## CaAu5/N-terminated diamond(001) stack
ML-r2SCAN with HSE06 band edges results
remark: this method failed a lab check
n-type SBH: 3.35 eV

## LaOs2 on c-BN(001)
ML-r2SCAN with HSE06 band edges results
remark: this method failed a lab check
n-type SBH: 3.84 eV

## PtSn/4H-SiC(0001) stack
ML-r2SCAN with HSE06 band edges results
remark: this method failed a lab check
n-type SBH: 1.69 eV

## NiSi2/diamond(001) stack
ML-r2SCAN with HSE06 band edges results
remark: this method failed a lab check
n-type SBH: 4.56 eV

## Y5Si3/AlGaN2(0001) stack
ML-r2SCAN with HSE06 band edges results
remark: this method failed a lab check
n-type SBH: 0.71 eV

## Ta2Co/β-Ga2O3(100) stack
ML-r2SCAN with HSE06 band edges results
remark: this method failed a lab check
n-type SBH: 0.16 eV

## MoAl5/InP(110) stack
ML-r2SCAN with HSE06 band edges results
remark: this method failed a lab check
n-type SBH: 0.19 eV

## Be4B/c-BN(110) stack
ML-r2SCAN with HSE06 band edges results
remark: this method failed a lab check
n-type SBH: 2.55 eV

## TaV2 on ZnSe(001)
ML-r2SCAN with HSE06 band edges results
remark: this method failed a lab check
n-type SBH: 1.28 eV

## Pt3Sn/CdSe(0001) stack
ML-r2SCAN with HSE06 band edges results
remark: this method failed a lab check
n-type SBH: 0.12 eV

## LaS/Ge(111) stack
ML-r2SCAN with HSE06 band edges results
remark: this method failed a lab check
n-type SBH: 0.59 eV

## Zr3Si2 on CdTe(110)
ML-r2SCAN with HSE06 band edges results
remark: this method failed a lab check
n-type SBH: 0.00 eV

## NbB/O-terminated diamond(001) stack
ML-r2SCAN with HSE06 band edges results
remark: this method failed a lab check
n-type SBH: 3.48 eV

## ScAs/SiGe(001) stack
ML-r2SCAN with HSE06 band edges results
remark: this method failed a lab check
n-type SBH: 0.45 eV

## WB/GaP(001) stack
ML-r2SCAN with HSE06 band edges results
remark: this method failed a lab check
n-type SBH: 1.21 eV

## ScB2/H-terminated diamond(001) stack
ML-r2SCAN with HSE06 band edges results
remark: this method failed a lab check
n-type SBH: 4.79 eV